# Neural-network predictions for possibly hypothetical materials (not simulated directly)

Formula  Space group  Theory  ν
Ca4Sc2Co21B6C3  Fm-3m  ML-r2SCAN  0.276
Sr2OsC2  Pnma  ML-r2SCAN  0.299
Sc6As5  I4/m  ML-r2SCAN+rVV10  0.240
MgSc4Mn6Ga3Co6  P4/mmm  ML-r2SCAN  0.232
YHfC2 (yttrium hafnium carbide)  Pnma  ML-r2SCAN  0.233
Mo3Bi8  C2/m  ML-r2SCAN  0.265
Ta2FeScSe4 (tantalum iron scandium selenide)  P-1  ML-r2SCAN+rVV10  0.261
MgFeSi4PtRh  R-3m  ML-r2SCAN  0.320
V4Cu6Ni2IrRh3  Cm  ML-r2SCAN  0.337
intermetallic Sc5Co2Sn  I4/mcm  ML-r2SCAN  0.343
Sc2S3  P-31c  ML-r2SCAN  0.260
YIr2Al10  Cmcm  ML-r2SCAN  0.239
intermetallic HfY5Al4  P4/mmm  ML-r2SCAN  0.256
HfV3Sb2As2  P3m1  ML-r2SCAN  0.223
Nb5Rh2O12 (niobium rhodium oxide)  C2/m  ML-r2SCAN  0.337
AgMg2SnTe4 (silver magnesium tin telluride)  I-42m  ML-r2SCAN+rVV10  0.425
PdSeO  C2/m  ML-r2SCAN+rVV10  0.306
CaYMnSe4  P21/m  ML-r2SCAN+rVV10  0.314
Sr2Mn3In10Cu5Pt20  P4/mmm  ML-r2SCAN  0.352
Tb3Zn6Cu12Rh3W8  Pmmm  ML-r2SCAN  0.307
SrNb(VO4)2  C2/m  ML-r2SCAN  0.276
intermetallic MgIr4Sn  C2/m  ML-r2SCAN  0.301
Mg2Nb6Sn3GeO22  P-1  ML-r2SCAN  0.239
LuBiGe (lutetium bismuth germanide)  Cmcm  ML-r2SCAN  0.282
Mn2Fe2SiGe  P2  ML-r2SCAN  0.287
Ca3La5S8 (calcium lanthanum sulfide)  R-3m  ML-r2SCAN  0.257
Ca4Mg2Pd2PtRh3  I4/mmm  ML-r2SCAN  0.310
Y5Si3 (yttrium silicide)  P2/m  ML-r2SCAN  0.220
Ag3Bi3SnSe8 (silver bismuth tin selenide)  R-3m  ML-r2SCAN+rVV10  0.326
GdBi2O4Br  P4/mmm  ML-r2SCAN  0.269
Y2OCu  P42/n  ML-r2SCAN  0.326
Pr12Sc3GaN11 (praseodymium scandium gallium nitride)  Fm-3m  ML-r2SCAN  0.244